Estimates for ideal, clean interfaces

crystal & theory & remark & interfacial work of separation [J/m2] \\
\hline
NbAu2 (11-20) deposited on K2PtS2 (001) & ML-r2SCAN+rVV10 & this method failed a lab check: work of separation & 0.6 \\
digallium pentatelluride (100) deposited on RbDyS2 (0001) & ML-r2SCAN+rVV10 & - & 0.3 \\
thallium chloride (110) deposited on copper niobium sulfide (110) & ML-r2SCAN+rVV10 & - & 0.7 \\
potassium azide (112) deposited on NdSF (001) & ML-r2SCAN+rVV10 & - & 0.4 \\
P4132 Ta3Al2C(100) on Fm-3m Th(110) & ML-r2SCAN+rVV10 & - & 3.3 \\
HfIr3 (100) deposited on OsAl2 (001) & ML-r2SCAN+rVV10 & this method failed a lab check: work of separation & 5 \\
beryllium (0001) deposited on praseodymium oxytelluride (101) & ML-r2SCAN+rVV10 & this method failed a lab check: work of separation & 0.9 \\
yttrium (0001) in contact with titanium dioxide (101) (rutile structure) & ML-r2SCAN+rVV10 & this method failed a lab check: a work of adhesion's change between two substrates & 3.1 \\
VRh3 (111) deposited on iridium oxide (101) & ML-r2SCAN+rVV10 & - & 3.8 \\
dinickel boride (101) deposited on trinickel boride (001) & ML-r2SCAN+rVV10 & - & 5.1 \\
zirconium diboride (0001) deposited on Sr2ZnN2 (110) & ML-r2SCAN+rVV10 & this method failed a lab check: work of separation & 3.3 \\
K(110) on MoN(0001) (δ-MoN structure) & ML-r2SCAN+rVV10 & this method has passed no lab check, and failed one on pairs that react & 1.6 \\